Surrogate-model predictions

Compound	Symmetry	Case	Theory	Remark	Transition level ε(0/+) measured from the VBM [eV]
β-tellurium(VI) oxide	-	Au_O	ML-DD-RSH-CAM	further charges may be stable	3.27
BaLiScTe2S	Cmcm	Te vacancy	ML-DD-RSH-CAM	further charges may be stable	1.65
Fr8Na4H6Ru3N12	R-3c, No. 167	H_Ru	ML-HSE06	further charges may be stable	1.26
niobium(IV) oxide (NbO2)	I4_1/a, No. 88	N_O	ML-r2SCAN with HSE06 band edges	further charges may be stable	0.39
yttrium orthoscandate (YScO3)	Ibca, No. 73	Mg_Y	ML-DD-RSH-CAM	further charges may be stable	1.84
MgHg2Se3	Imm2, No. 44	H_i	ML-DD-RSH-CAM	further charges may be stable	1.32
CaZn2Si2O7	Cmcm, No. 63	C_O	ML-DD-RSH-CAM	further charges may be stable	3.82
Ga2AsP	R3m, No. 160	Si_Ga	ML-HSE06	further charges may be stable	1.85
silver gallate (AgGaO2)	R-3m, No. 166	H_i	ML-DD-RSH-CAM	further charges may be stable	2.63
Ga27As26N	P1, No. 1	Se_N	ML-HSE06	further charges may be stable	1.02
BaY2S4	Pnma, No. 62	Y_Ba	ML-r2SCAN with HSE06 band edges	further charges may be stable	2.62
GaAl3As4	P-43m	As on Ga's site	ML-r2SCAN with HSE06 band edges	further charges may be stable	1.04
LiCuS2	Pnnm, No. 58	F_S	ML-DD-RSH-CAM	further charges may be stable	0.48
SrZn2MoN4	Pc, No. 7	Sr_i	ML-r2SCAN with HSE06 band edges	further charges may be stable	2.63
C3HI2NS	P21/c	interstitial Ge	ML-HSE06	further charges may be stable	1.29
AgBa2AlO4	I-42m, No. 121	Ag_Ba	ML-HSE06	further charges may be stable	0.16
Mg3TeO2	Cc, No. 9	F_O	ML-HSE06	further charges may be stable	2.72
MgHgSb2	P2_1/c, No. 14	V_Sb	ML-HSE06	further charges may be stable	0.32
TlInSe3S	Pnma, No. 62	Cl_Se	ML-HSE06	further charges may be stable	0.82
Aurivillius-phase bismuth calcium niobate	-	Bi_Ca	ML-HSE06	further charges may be stable	3.66
BAl3As4	P-43m, No. 215	Si_Al	ML-HSE06	further charges may be stable	1.60
calcium tetraborate (CaB4O7)	Pmn2_1, No. 31	Li_Ca	ML-DD-RSH-CAM	further charges may be stable	1.26
stannite Ag2ZnSiS4	-	P_Si	ML-r2SCAN with HSE06 band edges	further charges may be stable	1.82
P2S7	P2_1/c, No. 14	As_S	ML-HSE06	further charges may be stable	0.82